Calculated results with some random noise added

* theta-Al2O3, F_O-Hf_Al complex: approximate HSE06 transition level above valence band (+2/0) 4.71 eV
* m-HfO2, N interstitial immediately neighbouring the N interstitial: approximate HSE06 (remark: the host may rearrange around N_i–N_i(-4); N_i–N_i(-4) may not be converged; N_i–N_i(-6) can rearrange into a lower defect; N_i–N_i(-6) is lower with its parts further apart; the host may rearrange around N_i–N_i(-6); N_i–N_i(-6) may not be converged) transition level above valence band (-4/-6) 5.37 eV
* hafnon, HfSiO4, substitutional Al on the Si site next to N on the O sublattice: approximate HSE06 (remark: the host may rearrange around Al_Si–N_O(+2)) +3/+2 ionization level above the VBM 1.68 eV
* ZrSiO4 [I41/amd], vacancy of O next to a vacancy of Zr: approximate HSE06 (remark: the host may rearrange around v_O–v_Zr(+2); v_O–v_Zr(+2) may not be converged) thermodynamic charge transition level (+2/0) from the valence band 1.17 eV
* α-quartz SiO2, substitutional Al on the Si site directly beside the S_O substitutional defect: approximate HSE06 (remark: Al_Si–S_O(+3) may not be converged) position of the +3/+2 level above the VBM 0.12 eV